# ML estimates for possibly hypothetical materials (not simulated directly)

| Crystal | Space group | Case | Theory | Remark | Result |
|---|---|---|---|---|---|
| Li8CaMg7N8 | Pnma | - | ML-r2SCAN | - | predicted band gap 2.75 eV |
| NaCdNbO4 | P1 | - | ML-HSE06 | - | predicted band gap 4.41 eV |
| BaY2SnSe6 | Pmn21 | Se self-interstitial (Se_i), in the growth limit that most favours this defect | ML-r2SCAN+rVV10 with HSE06 band edges | further charges may be stable | E_form (E_F at midgap) 1.11 eV |
| ZrSi2/GaN(10-10) Schottky contact | - | - | ML-r2SCAN with HSE06 band edges | this method failed a lab check | electron barrier height 0.74 eV |
| C13H7F6N5 | C2 | - | ML-r2SCAN+rVV10 | - | electron effective mass 5.8 m_e |
| Cs3Zr2Al3GaAgSe12 | C2/m | - | ML-r2SCAN | - | hole effective mass 1.62 m_e |
| TaZrC | P3m1 | (01-13) surface | ML-r2SCAN | - | surface energy 2.25 J/m^2 |
| Mg2Sn2SbAsP2 | Pmn21 | for T = 300 K | ML-r2SCAN+rVV10 | - | lattice contribution to thermal conductivity in the isotopically pure limit 10.5 W/(m K) |
| BaPdSe2 | Cmcm | N replacing Se (N_Se) | ML-r2SCAN with HSE06 band edges | further charges may be stable | (-1/0) thermodynamic transition level above the valence band edge 1.00 eV |
| YScSi2O7 | P21 | - | ML-r2SCAN | - | ion-clamped dielectric constant 3.21 |
| Cu2GaAlS4 | Pmn21 | - | ML-r2SCAN | - | K_0 86 GPa |
| a-Se61Ga21Sb10As8 | - | - | ML-r2SCAN+rVV10 | a learned potential made the glass | elastic modulus 24.3 GPa |
| C5H6N6S4 | P-1 | - | ML-r2SCAN+rVV10 | - | electron effective mass 5.2 m_e |
| ZnInGaSe4 | I-4 | - | ML-r2SCAN+rVV10 | - | hole effective mass 0.71 m_e |
| a-HfO2-K2O-Ta2O5 (23.2 mol% K2O and 9.3 mol% Ta2O5, balance HfO2) | - | - | ML-r2SCAN | a learned potential made the glass | static relative permittivity 13.8 |
| TmBi2P7O22 | P-1 | - | ML-r2SCAN | - | isotopically pure average lattice thermal conductivity at 300 K (r2SCAN, BTE) 1.26 W/(m K) |